Estimates, from a fitted model

Columns: ML-estimated shear modulus [GPa]; ML-estimated θ_D [K]; ML-estimated bulk modulus B [GPa]
Ce₂La₃Cu₉P₇ 52 323 98
BaSm₂Dy₂O₇ 68 392 132
Si₀.₉Ge₀.₁C 188 1046 216
Ti₂KS 28.6 323 53
ZrNb₂ 24.1 201 139
Ca₀.₆Yb₀.₄Mg₂ 20.0 297 32.4
Mn₃Al₂Ge₃O₁₂ 85 607 172
Fe₂.₈₀₈Mn₀.₁₁₇Ca₀.₀₈₁Mg₀.₀₆₉Al₁.₉Si₃O₁₂ 95 712 179
CeEr₂ 19.7 152 35.0
BaPrFeCo₀.₈Cu₀.₂O₅.₁₅ 61 367 114
Mg₃Al₂Ge₃O₁₂ 85 665 161
AlTiB 136 835 158
Be₂SnTe₄ 21.3 221 35.5
InKO₂ 53 415 98
BaFe₂O₈V₂ 39.7 382 74
Mg3Al2Sn3O12 81 571 159
NbCr2PSe2O12 42.9 424 56
BiCu₂.₇Mn₄.₃O₁₂ (Im-3, No. 204) 87 512 194
Ti₂AlC₀.₄₂N₀.₅₈ 122 733 159
YBrO (P4/nmm, No. 129) 27.6 266 44.3
Ba₃In₂(AsO₄)₄ 33.5 332 65
Er₄B₅AlBr₄O₁₃ 38.6 362 86
Hf(SO4)2 47.3 439 88
Ti₃Si₀.₅₇Ge₀.₄₃C₂ 135 737 172